None of the values below was calculated or measured; each is a machine-learned estimate of what the named method would yield. Some random noise has been added.

Q: What is the estimated r2SCAN minimum segregation energy (interface minus semiconductor interior, at the most favourable site) for the chromium interstitial at the interface between ScSi and Ge (110) (remark: an idealized interface)? A: -2.7 eV.
For boron on the Si sublattice at the buried interface of Au-covered Si (110) (remark: an idealized interface), the estimated r2SCAN interface segregation energy is 0.00 eV.
Estimated r2SCAN | a-Zn0.7Zr0.3O1.3 on Si (100) with the tungsten interstitial at the interface (remark: an idealized interface; a learned potential made the glass) | interface segregation energy | 0.0 eV
Modelling an extra oxygen atom between lattice sites sitting between the a-ErLaO3 film and the Si (100) surface (remark: an idealized interface; a learned potential made the glass) with estimated r2SCAN, one finds that the interfacial segregation energy (energy at the preferred interface site, taking the semiconductor interior as zero) is about -1.4 eV.
The estimated r2SCAN number for the interface segregation energy of an extra boron atom between lattice sites sitting between the a-Ga2O3 film and the Si (100) surface (remark: an idealized interface; a learned potential made the glass) is -1.3 eV.
Q: What is the estimated r2SCAN segregation energy for phosphorus on the Ge sublattice sitting between the Pd5B2 (relaxed from COD 1525620) film and the Ge (111) surface (remark: an idealized interface)? A: about -0.82 eV.
The estimated r2SCAN functional places the interface segregation energy for interstitial manganese at an interface site in the a-SnO2/Si (100) stack (remark: an idealized interface; a learned potential made the glass) at -0.60 eV.
For an extra nickel atom between lattice sites in the interfacial region of HfN (rock salt)/Si (110) (remark: an idealized interface), the estimated r2SCAN segregation energy (dopant energy at the best interface site minus that inside the semiconductor) is -1.3 eV.
Method: estimated r2SCAN; property: segregation energy; structure: arsenic on a host lattice site where WSi2 (MoSi2 type) meets SiGe (100) (remark: an idealized interface); value: about -1.2 eV.
For the segregation energy (dopant energy at the best interface site minus that inside the semiconductor) of Er3Si5 on Ge (100) with palladium at an interstitial site at the interface (remark: an idealized interface), estimated r2SCAN yields -2.7 eV.
According to estimated r2SCAN, the solute segregation energy (energy with the dopant at its preferred interface site less that with it in the semiconductor) for the manganese interstitial placed at the TiB (relaxed from COD 9008946)-on-Si (110) interface (remark: an idealized interface) equals -2.3 eV.
When the Mo_i defect placed at the Cd (hcp)-on-SiGe (110) interface (remark: an idealized interface) is treated with estimated r2SCAN, the segregation energy (final minus initial energy as the dopant leaves the semiconductor interior for the best interface site) is -0.9 eV.
Estimated r2SCAN puts the interfacial segregation energy for zinc substituting for Si at the boundary between Si (100) and a film of a-Y0.8Al0.2O1.5 (remark: an idealized interface; a learned potential made the glass) at about 0.06 eV.
For the segregation energy per atom (most stable interface position minus a position inside the semiconductor) for a single chromium interstitial at the interface between a-Ti0.8B0.2O1.63N0.18 and SiGe (100) (remark: an idealized interface; a learned potential made the glass), the estimated r2SCAN value is -0.4 eV.
[estimated r2SCAN] The dopant segregation energy (best interface site relative to the semiconductor interior, negative if the interface is preferred) for zinc on a host lattice site at the junction of HfSi2 and Ge (100) (remark: an idealized interface) is -1.0 eV.
With exchange and correlation described by estimated r2SCAN, the segregation energy (energy change on moving the dopant from inside the semiconductor to its most stable interface site) for a substitutional selenium atom at the junction of Zr5Ge3 and Si (100) (remark: an idealized interface) is -3.6 eV.
With the estimated r2SCAN functional, the segregation energy for the silver interstitial at the boundary between SiGe (100) and a film of Yb3Ge5 (AlB2 type with ordered vacancies) (remark: an idealized interface) works out to -2.0 eV.
